According to ML-r²SCAN+rVV10, orthorhombic Sr2MgTe3 in #62 (temp. 300 K) has a median heat-carrier lifetime of 8.1 ps.